Estimates, from a fitted model

Columns: ML-estimated band gap [electron volts]; ML-estimated thermal conductivity [W/(m K)]
MnIn₀.₇₅Ga₀.₂₅AlTe₄, 1.62, 1.50
In₀.₉₃Ni₀.₀₇TaO₄, 4.59, 5.01
CdO₂, 3.62, 5.7
ReSO, 1.26, 18.8
Ir₀.₉Sb₀.₈₄S₀.₇₈Se₀.₂₂ (space group P2₁3, no. 198), 1.21, 7.9
Sb₂Te₂.₉₁Se₀.₀₉, 0.29, 1.08
Mg₀.₆Ni₂.₄P₂O₈ (space group P2₁/c, no. 14), 4.51, 3.90
Li₀.₄₇Cu₁.₅₃ZnSnS₄ (space group I4̄, no. 82), 1.63, 2.55
Co1.63Rh1.37O4 (space group Fd-3m), 1.79, 7.9
KVP₃Ag₁₁O₁₆, 2.37, 0.76
Be₀.₂Zn₀.₈S, 4.02, 6.1
RbCdGaSe₃, 2.39, 0.89
Pb₂O₃F₂, 2.33, 2.25
NbAg₃Se₄, 2.05, 0.99
Sb₂Se₂.₄₈S₀.₅₂, 1.19, 0.88
Cu₀.₃₁Li₀.₆₉GaO₂, 3.04, 4.07